SrLa4Si3O13 [P21/m] was studied in ML-r2SCAN, where its predicted smallest direct gap equals 5.27 eV. BaGdSi4N7 [P63mc] was studied in ML-GW (G₀W₀@r2SCAN), where its predicted smallest direct gap equals 4.75 eV. Within ML-r2SCAN, PtCs2Cl2F4 [I4/mmm, tetragonal] is found to have a predicted smallest direct gap of 2.40 eV. KNbH2Cl8 [P-1] was studied in ML-HSE06, where its predicted smallest direct gap equals 3.41 eV. SrY3Si8CN13 [P3] was studied in ML-HSE06, where its predicted smallest direct gap equals 4.48 eV. Within ML-GW (G₀W₀@r2SCAN), MgSrAsF [P4/nmm, tetragonal] is found to have a predicted smallest direct gap of 3.07 eV. Mg5MnS6 [C2/m] was studied in ML-r2SCAN, where its predicted smallest direct gap equals 2.61 eV. Tl2SnTe3 [Cc] was studied in ML-r2SCAN+rVV10, where its predicted smallest direct gap equals 0.88 eV. WMnSr2N4 [Pmmn, orthorhombic] was studied in ML-HSE06, where its predicted smallest direct gap equals 2.24 eV. Within ML-r2SCAN+rVV10, Ir6H7IAs2S [P-1, triclinic] is found to have a predicted smallest direct gap of 0.84 eV. dibarium germanate (Ba2GeO4) [I4/mmm, tetragonal] was studied in ML-r2SCAN+rVV10, where its predicted smallest direct gap equals 3.31 eV. Within ML-r2SCAN, ZrSi2Ge2PbO11 [P42/mnm] is found to have a predicted smallest direct gap of 4.19 eV. Within ML-r2SCAN+rVV10, C10H17AuCuPb6O [P-1] is found to have a predicted smallest direct gap of 1.49 eV. Within ML-HSE06, CsYBi2 [P21/c] is found to have a predicted smallest direct gap of 0.97 eV. ScTa3O9 [P21/m] was studied in ML-GW (G₀W₀@r2SCAN), where its predicted smallest direct gap equals 5.27 eV. Within ML-HSE06, Y(CO3)F [P4/mmm] is found to have a predicted smallest direct gap of 6.90 eV. Within ML-HSE06, AlNF3 [C2/c] is found to have a predicted smallest direct gap of 7.96 eV. Rb5ScS8 [Pm, monoclinic] was studied in ML-r2SCAN+rVV10, where its predicted smallest direct gap equals 2.10 eV. Within ML-HSE06, In2Ba4Te2Se5 [P4/mbm, tetragonal] is found to have a predicted smallest direct gap of 2.76 eV. Within ML-r2SCAN, TcCsO3 [P-1, triclinic] is found to have a predicted smallest direct gap of 1.32 eV. Within ML-HSE06, SrPF5 [Pbcm, orthorhombic] is found to have a predicted smallest direct gap of 7.03 eV. Hg2ZnSeSO [P1, triclinic] was studied in ML-HSE06+D3, where its predicted smallest direct gap equals 1.10 eV. Within ML-r2SCAN+rVV10, C10H12Se3 [C2/m, monoclinic] is found to have a predicted smallest direct gap of 2.25 eV. Mg4Li3Cs3Br10Cl4 [P21, monoclinic] was studied in ML-r2SCAN+rVV10, where its predicted smallest direct gap equals 4.94 eV. GeSe [Pnma] was studied in ML-r2SCAN+D4, where its predicted smallest direct gap equals 1.18 eV. ScIn2Sb7O16 [R3] was studied in ML-r2SCANh, where its predicted smallest direct gap equals 3.73 eV. Within ML-HSE06, CsNbO3 [P21/c] is found to have a predicted smallest direct gap of 5.19 eV. Within ML-r2SCAN, RuTlKF6 [I-4m2, tetragonal] is found to have a predicted smallest direct gap of 0.77 eV. C8H18O12U [P-1, triclinic] was studied in ML-r2SCAN+rVV10, where its predicted smallest direct gap equals 2.69 eV. V3TeCl7 [P3m1, trigonal] was studied in ML-HSE06, where its predicted smallest direct gap equals 2.13 eV. Within ML-HSE06, CsCaAuH6 [P1] is found to have a predicted smallest direct gap of 3.53 eV. Within ML-r2SCAN0, Ca2Ge3O8 [C2/m, monoclinic] is found to have a predicted smallest direct gap of 6.61 eV.